According to ML-DFT-r2SCAN, Ta₅LiSr₃O₁₂F₈ [C2, #5] has a r2SCAN-calculated ε_inf of 3.3.